Estimated by a model fitted to DFT

Formula & Symmetry & System & Theory & Result \\
\hline
monoclinic hafnium(IV) oxide & #14 & complex formed by a substitutional Ti impurity at the Hf site and Ni at an interstitial site & estimated HSE06 & binding energy of the complex (energy cost of separating the pair) for neutral pair from neutral constituents 0.58 eV \\
3C-SiC & F-43m & Bi on Si's site next to Ga on C's site & ML-HSE06 & binding energy of the complex (energy cost of separating the pair) for neutral pair from neutral constituents 1.76 eV \\
monoclinic ZrO2 & P21/c & Lu on Zr's site next to a vacancy of O & surrogate HSE06 & binding energy of the complex (energy cost of separating the pair) for (Lu$_{Zr}$-V$_{O}$)$^{×}$ formed from Lu$_{Zr}$′ + V$_{O}^{•}$ 0.4 eV \\
alpha-quartz silicon(IV) oxide & #154 & complex formed by a substitutional Na impurity at the Si site and Na at an interstitial site & ML-estimated HSE06 & binding energy of the complex (energy cost of separating the pair) for (Na$_{Si}$-Na$_{i}$)′ formed from Na$_{Si}$′′ + Na$_{i}^{•}$ 3.04 eV \\